These calculated values have been blurred a little, so none is exact.

At the approximate HSE06 + SOC level, the conduction band offset of Al0.8125Ga0.1875P with respect to AlP for AlP/Al0.8125Ga0.1875P on GaP0.875Sb0.125(110) is -0.03 eV.
Approximate r²SCAN puts the energy barrier for migration along [0 0 1] for K interstitial migration in zircon-type ZrSiO4 (charge state +1) at about 0.40 eV.
Within approximate HSE, the binding energy for neutral defects (isolated defects minus complex) for Mg on In's site next to Sn on In's site in zinc-blende InP (F-43m) comes to about 1.5 eV.
Estimated valence band offset of MgGeN2 with respect to ScAlN2 for the MgGeN2(100) [Pna21]/ScAlN2(010) [Pmc21] [wurtzite (10-10)] interface (approximate r2SCAN+rVV10 with HSE06 band edges): 0.42 eV.
The approximate r²SCAN energy barrier for migration along [0 0 1] for S migration by the vacancy mechanism in GeO2 (P3121, α-quartz, on O's site, paired with a vacancy of O, charge 0) (remark: The program warned of excitonic_instability at the lowest form or on the highest hop, so an electronic state may not be the lowest; At the highest saddle the closed shell isn't the lowest electronic state) is about 3.81 eV.
If you need the binding energy for neutral defects (isolated defects minus complex) for the (V_O–H_i) defect complex in hexagonal lanthana (P-3m1) (remark: the atom fills the vacancy), approximate HSE gives 2.9 eV.
The approximate HSE binding energy for neutral defects (isolated defects minus complex) for the (Li_Ga–F_i) defect complex in wurtzite gallium nitride (P63mc) (remark: Li_Ga–F_i(0) can rearrange into a lower defect; Li_Ga–F_i can rearrange into a lower defect; F_i can rearrange into a lower defect) is about 3.12 eV.
For P for Si in the film (site 1, with 3 Ni and 4 Si as neighbours) at a contact of amorphous Ni0.50Si0.50 on Si, sample 2, the approximate HSE06 + SOC segregation energy E_seg from the bulk is about -0.2 eV.
Within approximate r²SCAN, the energy change on moving the impurity from the main interface site to the gallium site in the eighth atomic layer of GaAs for Mg in place of Ga or In at the interface of In0.5Ga0.5P on GaAs(001) (1.56×10¹⁴ per cm²) comes to 0.2 eV.
What does approximate HSE give for the transition level ε(+/-) measured down from the CBM of Nb on Hf's site next to Sr on Hf's site in monoclinic HfO2 (P21/c) (remark: the host may rearrange around Nb_Hf–Sr_Hf(+1))? 4.6 eV.
At the approximate r2SCAN+rVV10 with HSE06 band edges level, the valence band offset of BaMg2Sb2 with respect to BeO for the BaMg2Sb2(10-11) [P-3m1]/BeO(11-20) [P63mc] interface is about 4.90 eV.
With exchange and correlation described by approximate r²SCAN, the minimum computed energy of the pair at 4.54 Å relative to the pair at its shortest separation (total charge -2) for the (Sr_Hf–Ti_Hf) defect complex in m-hafnia is 0.13 eV.
Note that the approximate r²SCAN upper bound on the migration barrier in the (0 1 0) plane for Hf migration by the interstitial mechanism in ZrO2 (P21/c, monoclinic, charge +4) is about 1.96 eV.
Applied to the interface between Rh(111) and baddeleyite-structured ZrO2(111) (remark: this method failed a lab check: a work of adhesion's change between two substrates), approximate r2SCAN+rVV10 gives the work of separation (WoS) as about 1.74 J/m2.
The short answer is that the approximate r²SCAN migration barrier ΔEm in all three dimensions (upper limit) for vacancy-mediated Zr diffusion on the Ni sublattice in orthorhombic nickel monosilicide is about 2.89 eV.
Method: approximate HSE06 + SOC; property: conduction band offset of Si0.0625Ge0.9375 with respect to GaAs; structure: the GaAs/Si1−xGex (x = 0.9375) interface, coherently strained to (110)-oriented GaAs (remark: this method failed a lab check: barrier for electrons); value: about 0.03 eV.
The short answer is that the approximate HSE metastable transition level ε(3-/4-) measured down from the CBM for the point defect V_Ge in quartz-type germania (remark: v_Ge(-4) may not be converged; v_Ge can rearrange into a lower defect) is 1.34 eV.
Density functional theory with approximate HSE06 (VASP, unrelaxed, k points: 2) puts the n-SBH change for Ga_Ge on the film side of the a-Ti0.62(Si,Ge)0.38/Si0.5Ge0.5 interface (site 6, coordinated by 7 Ti and 2 Si, sample 4) at about 0.03 eV.
